Machine-learning estimates, not calculations

With ML-r2SCAN+rVV10, we obtain for SrNb₄O₆(001) covered by TaGe₂(0001) an ideal work of separation (W_sep) of 1.62 J/m2.

Calculations on Cu₂SnTe₃(101) covered by YGa₂(112̄0) with ML-r2SCAN+rVV10 yield an ideal work of separation (W_sep) of 1.53 J/m2.

Calculations on CuZn(110) on HfSiO₄(100) with ML-r2SCAN+rVV10 (remark: this method failed a lab check: a work of adhesion's change between two substrates) yield a separation work of 0.82 J/m2.

With ML-r2SCAN+rVV10, we obtain for RbDyO₂(0001) covered by GaSb(110) an ideal work of separation (W_sep) of 0.25 J/m2.

With ML-r2SCAN+rVV10, we obtain for P63/mmc V2AlC(0001) on Im-3m V(100) an ideal work of separation (W_sep) of 4.59 J/m2.

With ML-r2SCAN+rVV10, we obtain for YGa₂(112̄0) covered by PtSi(011) an ideal work of separation (W_sep) of 2.22 J/m2.

With ML-r2SCAN+rVV10, we obtain for I-4 ZnGa2Se4(100) on P-31m BaSb2O6(10-12) an ideal work of separation (W_sep) of 0.69 J/m2.

Calculations on P63/mcm Mn5Ge3(10-10) on P63/m Nb3Se4(10-10) with ML-r2SCAN+rVV10 yield an ideal work of separation (W_sep) of 1.43 J/m2.